Surrogate-model predictions

According to surrogate DFT-HSE06, a nearest-neighbor Cd_Hf–Fe_Hf pair in baddeleyite-type HfO₂ (remark: shallow levels aren't counted) has a (0/−1) defect level above the top of the valence band of 1.07 eV.